Estimates, from a fitted model

For each compound: ML-estimated atomic volume [Å³]; ML-estimated enthalpy of formation from the elements [eV/atom]
Nd5La11O24 (#1) = 16.7 -3.7
LiTeHSO7 = 11.5 -1.5
Eu2TlAg3 = 26 -0.36
Sc3Si2C2 = 14.7 -0.72
K5InSe4 = 33 -1.3
Ce4NS3Cl3 = 24 -2.5
Ca3NbPO7 = 13.1 -3.2
Al4Ba2Se13 = 28 -1.1